Throughout this document, values are a machine-learned model's estimates of what the named functional would produce, not calculations or measurements. Some random noise has been added.

If you need the interfacial segregation energy (energy at the preferred interface site, taking the semiconductor interior as zero) for the CaSi/SiGe(001) heterointerface hosting a substitutional boron atom (remark: an idealized interface), estimated r²SCAN gives 0.2 eV.
Using estimated r²SCAN, we find that the dopant segregation energy (positive if the dopant prefers the semiconductor interior to every interface site) for a single ruthenium interstitial at the interface between Er3Si5 and Ge(001) (remark: an idealized interface) is about -2.80 eV.
In this work, the interface segregation energy (lowest-energy interface site minus semiconductor bulk site) for the H_i defect at the interface of WSi2 (MoSi2 type) on Si(001) (remark: an idealized interface) at the estimated r²SCAN level is -2.2 eV.
The entry for arsenic occupying one Si site placed at the alpha-FeSi2 (tetragonal)-on-Si(001) interface (remark: an idealized interface) records the estimated r²SCAN interfacial dopant segregation energy as about -0.7 eV.
